Q: What does ML-DD-RSH-CAM give for Te vacancy in Sr2TeF2 (I4/mmm) (remark: further charges may be stable)?
A: The (+/0) defect level above the top of the valence band is 2.74 eV.

Q: What does ML-DFT-HSE06 give for a Cl-on-O substitution in lithium metaniobate (No. 161) (remark: further charges may be stable)?
A: The (+/0) defect level above the top of the valence band is 4.33 eV.

Q: What does ML-DFT-HSE06 give for a S-on-P substitution in Zn7P10 (No. 43) (remark: further charges may be stable)?
A: The (+/0) defect level above the top of the valence band is 2.10 eV.

Task: estimate the ML-DFT-HSE06 result for a B vacancy in GaBAs2 (No. 122) (remark: further charges may be stable).
Answer: (+/0) defect level above the top of the valence band 0.27 eV

Task: estimate the ML-DFT-HSE06 result for an At-on-O substitution in CuBO2 (No. 122) (remark: further charges may be stable).
Answer: (+/0) defect level above the top of the valence band 2.00 eV

Q: What does ML-DFT-HSE06 give for a Pd-on-Ge substitution in ZnAl2GeN4 (No. 121) (remark: further charges may be stable)?
A: The (+/0) defect level above the top of the valence band is 1.41 eV.

Q: What does ML-DFT-HSE06 give for N on the Li site in Li6InN3 (No. 62) (remark: further charges may be stable)?
A: The (+/0) defect level above the top of the valence band is 1.40 eV.

Task: estimate the ML-r2SCAN with HSE06 band edges result for a H interstitial defect in ScSe2 (No. 12) (remark: further charges may be stable).
Answer: (+/0) defect level above the top of the valence band 0.87 eV

Q: What does ML-DD-RSH-CAM give for Ga on the N site in MgGa2GeN4 (No. 62) (remark: further charges may be stable)?
A: The (+/0) defect level above the top of the valence band is 2.59 eV.

Task: estimate the ML-r2SCAN with HSE06 band edges result for Gd on Sr's site in Ba2SrWO6 (C2/m) (remark: further charges may be stable; 4f levels left out).
Answer: (+/0) defect level above the top of the valence band 3.99 eV

Task: estimate the ML-DFT-HSE06 result for Ac vacancy in AcSnF7 (P21) (remark: further charges may be stable).
Answer: (+/0) defect level above the top of the valence band 1.68 eV

Q: What does ML-r2SCAN+rVV10 with HSE06 band edges give for Te on the Cu site in CaCuSbTe3 (No. 11) (remark: further charges may be stable)?
A: The (+/0) defect level above the top of the valence band is 0.59 eV.

Task: estimate the ML-DFT-HSE06 result for an O-on-P substitution in IrPTe (No. 61) (remark: further charges may be stable).
Answer: (+/0) defect level above the top of the valence band 0.99 eV

Task: estimate the ML-DFT-HSE06 result for the Be self-interstitial in Be3MoN4 (No. 31) (remark: further charges may be stable).
Answer: (+/0) defect level above the top of the valence band 3.08 eV

Task: estimate the ML-r2SCAN+rVV10 with HSE06 band edges result for K on Ba's site in Ba3Al3As5 (R-3c) (remark: further charges may be stable).
Answer: (+/0) defect level above the top of the valence band 0.06 eV

Q: What does ML-r2SCAN with HSE06 band edges give for interstitial O in Sm4Sn3O12 (P1) (remark: further charges may be stable; 4f levels left out)?
A: The (+/0) defect level above the top of the valence band is 0.97 eV.

Q: What does ML-DD-RSH-CAM give for P vacancy in Ba3Sr3Sb2P4 (P-62m) (remark: further charges may be stable)?
A: The (+/0) defect level above the top of the valence band is 0.85 eV.

Q: What does ML-r2SCAN with HSE06 band edges give for an Al-on-C substitution in MgB2C2 (No. 64) (remark: further charges may be stable)?
A: The (+/0) defect level above the top of the valence band is 1.13 eV.

Q: What does ML-DD-RSH-CAM give for a Si-on-Ga substitution in HgGa4As4Se (No. 160) (remark: further charges may be stable)?
A: The (+/0) defect level above the top of the valence band is 1.14 eV.

Q: What does ML-DFT-HSE06 give for a Se-on-As substitution in Ba2MgAs2 (No. 36) (remark: further charges may be stable)?
A: The (+/0) defect level above the top of the valence band is 1.49 eV.

Q: What does ML-DD-RSH-CAM give for an O vacancy in C20H14N2O2 (No. 14) (remark: further charges may be stable)?
A: The (+/0) defect level above the top of the valence band is 1.51 eV.

Task: estimate the ML-DFT-HSE06 result for a S-on-P substitution in Cu4SnP10 (No. 160) (remark: further charges may be stable).
Answer: (+/0) defect level above the top of the valence band 1.01 eV

Task: estimate the ML-DFT-HSE06 result for a Si-on-Ga substitution in Ba2MgGa2P4 (No. 12) (remark: further charges may be stable).
Answer: (+/0) defect level above the top of the valence band 0.90 eV

Task: estimate the ML-DFT-HSE06 result for a N-on-O substitution in BO2 (No. 12) (remark: further charges may be stable).
Answer: (+/0) defect level above the top of the valence band 1.24 eV